Task: estimate the ML-r²SCAN with HSE06 band edges result for the oxygen self-interstitial (O_i) in Sr3WO6 (space group R-3) (at the defect's most favorable μ limit) (remark: further charges may be stable).
Answer: formation energy with Fermi level at valence band top (charge 0) 1.71 eV

Task: estimate the ML-DFT-r2SCAN result for CaY3In8Si4 (space group P4/mmm).
Answer: elastic constant (C12) 43 GPa

Q: What does ML-DFT-r2SCAN give for Na2SeO3 (space group P-3) (calculated at 300 K)?
A: The four phonon percent of heat carrying phonons scattering is 22.7.

Q: What does ML-DFT-r2SCAN give for a (01-12)-oriented surface of FrGaF6 (space group R-3)?
A: The predicted gap at face is 2.39 eV.

Task: estimate the ML-DFT-r2SCAN result for Fe4WPd3 (space group I4/mmm).
Answer: elastic constant (C66) 91.6 GPa

Task: estimate the ML-r²SCAN+rVV10 result for a HfTe3(001) (P21/m)/WSe2(0001) (P63/mmc) stack.
Answer: shortest distance across 3.71 Å

Task: estimate the ML-DFT-r2SCAN result for Ba3VO6 (space group C2).
Answer: Poisson ratio 0.341

Task: estimate the ML-DFT-r2SCAN result for ordered Mo2.5W0.5Fe2 (space group P4/mmm).
Answer: daylight through a 10 nm film 15.3 %

Task: estimate the ML-DFT-r2SCAN result for Y14Zr7VCr21Ni10Ir14 (space group Cmmm).
Answer: rms Fermi velocity 2.14 ×10⁵ m/s

Task: estimate the ML-DFT-r2SCAN result for Pd2PtCu6 (space group C2/m).
Answer: rms Fermi velocity 6.92 ×10⁵ m/s

Q: What does ML-DFT-r2SCAN give for Zr2SnPdCu2In2 (space group P-4m2)?
A: The elastic constant (C33) is 157 GPa.

Task: estimate the ML-r²SCAN with HSE06 band edges result for Se vacancy in Cu2CdSnSeTe3 (space group Cm) (remark: further charges may be stable).
Answer: transition level below conduction band (0/-1) 0.01 eV

Q: What does ML-DFT-r2SCAN give for SrMgAu2In (space group I-4m2)?
A: The resistivity times mean free path along best axis is 11.8 ×10⁻¹⁶ Ω m².

Q: What does ML-DFT-r2SCAN give for RbGa7 (space group R-3m)?
A: The reflectance (550 nm) is 61.0 %.

Q: What does ML-DFT-r2SCAN give for V3Nb3Ni2 (space group R32)?
A: The states at Fermi level is 0.89 per eV per atom.

Task: estimate the ML-r²SCAN shifted to the HSE06 gap + SOC result for Na2CdSnBr6 (space group R3).
Answer: refractive index at 589 nm (across c) 2.17